Estimated by a model fitted to DFT

Compound; Functional; Work of separation [J/m²]
Pm-3m CoAl(110) on I4/mcm Ta2Ni(211); ML-predicted r2SCAN+rVV10; 4.48
Cu2GeS3(010) [Cc] on SnSb2Te4(0001) [R-3m]; ML-predicted r2SCAN+rVV10; 0.31
Fd-3m LaRh2(111) on I-42m V3S(110); ML-predicted r2SCAN+rVV10; 2.59
MgH2(110) [P42/mnm] on NbFeSb(110) [F-43m]; ML-predicted r2SCAN+rVV10; 1.58